Estimates for ideal, clean interfaces

According to surrogate r2SCAN+rVV10, Pnma NaMgF3 (001) grown on R3c LiTaO3 (11-20) has a work of separation of 2.16 J m-2.